All results below come from a machine-learned surrogate that estimates what the named method would give; none is a calculation or measurement. Some random noise has been added.

For the binding energy (neutral pair relative to its separate neutral parts, positive if bound) for the Br_O substitutional defect as a nearest neighbour of Te occupying one O site in α-Al2O3, the surrogate HSE06 value is 0.3 eV.
We report the surrogate HSE06 pairwise binding energy for zinc-blende GaAs with Ag substituting for Ga sitting right next to one Au atom in an interstitial position (remark: all defects neutral) as about 1.4 eV.
Turning to a pair of adjacent defects in zinc-blende ZnTe comprising the O_i defect and the Ru interstitial, the surrogate HSE06 association energy (energy released on pairing, with all species neutral) amounts to 1.6 eV.
Note that the surrogate HSE06 pairwise binding energy for the Ag interstitial adjacent to the Be-on-C substitution in diamond (remark: all defects neutral) is 10.0 eV.
We consider fluorite CaF2 containing a single Te atom replacing F and the Mn interstitial as nearest neighbours, for which the surrogate HSE06 association energy (energy released on pairing, with all species neutral) is 5.4 eV.
Surrogate HSE06 predicts the pair binding energy for a complex of a single Ba atom replacing Zn and As substituting for S at nearest-neighbour separation in zinc-blende ZnS (remark: all defects neutral) to be about 0.3 eV.
Surrogate HSE06 | one Zn atom in place of a host Sn atom immediately neighbouring the Ag_i defect in SnO2 (P42/mnm) (remark: all defects neutral) | defect-defect binding energy | about 3.9 eV
The neutral complex binding energy that surrogate HSE06 assigns to the 1NN complex of Se on the C sublattice with a single Ta interstitial in 3C-SiC is -0.7 eV.
